Calculated results with some random noise added

{"compound": "hafnon (HfO4Si)", "system": "v(Si)–H(i)", "method": "approximate HSE06", "remark": "the host may rearrange around v_Si–H_i(0); v_Si(0) can rearrange into a lower defect; v_Si can rearrange into a lower defect", "binding energy Eb for neutral defects (energy released on pairing) [eV]": 6.82}
{"compound": "diamond-cubic Ge", "space_group": "Fd-3m", "system": "Ga on Ge's site next to P on Ge's site", "method": "approximate HSE06", "binding energy Eb for EF at the VBM (energy released on pairing) [eV]": 0.27}
{"compound": "c-Si", "system": "Se(Si)–F(i)", "method": "approximate HSE06", "binding energy Eb for EF at midgap (energy released on pairing) [eV]": 1.04}
{"compound": "InGaZnO4", "space_group": "P2/m", "system": "vacancy of In next to interstitial H, an ordered alloy", "method": "approximate HSE06", "binding energy Eb for EF at midgap (energy released on pairing) [eV]": 2.82}
{"compound": "4H-CSi", "space_group": "P63mc", "system": "Cl(C)–Ti(Si)", "method": "approximate HSE06", "binding energy Eb for EF at the CBM (energy released on pairing) [eV]": 0.62}
{"compound": "diamond (C)", "system": "Al(C)–C(i)", "method": "approximate HSE06", "binding energy Eb for (Al(C)-C(i))[2-] from Al(C)[-] + C(i)[-] (energy released on pairing) [eV]": 1.65}
{"compound": "monoclinic HfO2", "space_group": "P21/c", "system": "Sc on Hf's site next to Y on Hf's site", "method": "approximate HSE06", "binding energy Eb for neutral defects (energy released on pairing) [eV]": 1.33}
{"compound": "α-OSn", "space_group": "P4/nmm", "system": "Na(Sn)–v(Sn)", "method": "approximate HSE06", "binding energy Eb for (Na(Sn)-v(Sn))[3-] from Na(Sn)[-] + v(Sn)[2-] (energy released on pairing) [eV]": 0.02}
{"compound": "2H-MoS2", "space_group": "P63/mmc", "system": "Cl on S's site next to a vacancy of S", "method": "approximate HSE06", "remark": "Cl_S–v_S(+1) has its parts in two layers", "binding energy Eb for (Cl(S)-v(S))[+] from Cl(S)[+] + v(S)[0] (energy released on pairing) [eV]": -0.12}
{"compound": "cubic GaSb", "system": "Ga(Sb)–v(Sb)", "method": "approximate HSE06", "remark": "Ga_Sb–v_Sb(-3) can rearrange into a lower defect; the host may rearrange around Ga_Sb–v_Sb(-3); Ga_Sb–v_Sb can rearrange into a lower defect; v_Sb(-1) can rearrange into a lower defect; v_Sb can rearrange into a lower defect", "binding energy Eb for EF at the CBM (energy released on pairing) [eV]": -0.03}
{"compound": "hexagonal La2O3", "space_group": "P-3m1", "system": "Al(La)–v(La)", "method": "approximate HSE06", "remark": "the host may rearrange around Al_La–v_La(0); Al_La–v_La can rearrange into a lower defect; the host may rearrange around v_La(0)", "binding energy Eb for neutral defects (energy released on pairing) [eV]": 0.83}
{"compound": "zinc-blende AsGa", "system": "S(As)–Si(Ga)", "method": "approximate HSE06", "binding energy Eb for (S(As)-Si(Ga))[0] from S(As)[+] + Si(Ga)[+] + 2 e⁻ (energy released on pairing) [eV]": 0.44}